At the ML-r²SCAN+rVV10 shifted to the HSE06 gap level, Bi2TlS4Cl (C2/m, no. 12) shows an ideal solar cell efficiency for a 0.5 μm thick absorber with direct absorption only of 15.3 %.
At the ML-r²SCAN level, CuTi2BS2 (P3m1, no. 156) shows a Young's modulus of 184 GPa.
At the ML-r²SCAN level, La2MnPd3Ge4 (I-4m2, no. 119) shows a θ_Debye of 291 K.
According to ML-r²SCAN, La2Sc7 (R-3m) has an elastic constant C33 of 83 GPa.
According to ML-r²SCAN, Ni4Cu4Ga (I4/mmm) has a θ_Debye of 412 K.
According to ML-r²SCAN shifted to the HSE06 gap, ZnHo2S4 (P-42m, no. 111) has a lowest photon energy with direct absorption coefficient α_dir ≥ 1 μm⁻¹ of 3.04 eV.
According to ML-r²SCAN, Hf2Fe7Ge3S17 (I-42m, no. 121) (evaluated at temperature T = 300 K) has a percentage of lattice thermal conductivity from wave-like tunnelling of 12.5.
At the ML-r²SCAN level, MgScVS4 (Imma, no. 74) shows an energy offset ΔE to the next same-spin valence band of 0.010 eV.
According to ML-r²SCAN shifted to the HSE06 gap, BeNpO4(OH)2 (P-1, no. 2) has a zero-frequency electronic birefringence Δn(0) of 0.192.
According to ML-r²SCAN, Y4BiOS2 (P2/m, no. 10) has an elastic constant C12 of 51 GPa.
According to ML-r²SCAN, Ba11InP8Ru2O40 (C2, no. 5) has a Young's modulus of 84 GPa.
At the ML-r²SCAN+rVV10 shifted to the HSE06 gap level, K2TlSn2Br7 (I4/mmm, no. 139) shows a refractive index for 589 nm light polarised normal to the c axis of 2.62.
At the ML-r²SCAN level, Fe3ZnSn2 (P6/mmm) shows a solar absorptance of an opaque sample of 45.3 %.
According to ML-r²SCAN+rVV10 with HSE06 band edges, the Pd3S(111) [Cmcm]/ZnGa2O4(100) [Fd-3m] contact (remark: this method failed a lab check) has a Φ_Bp of 3.36 eV.
According to ML-r²SCAN+rVV10 shifted to the HSE06 gap, Ag15Ta2V3S20 (P-42m) has a predicted E_onset − E_g of 0.384 eV.
At the ML-r²SCAN level, a (331)-oriented 3C-AlN surface shows a predicted E_g,surf of 2.20 eV.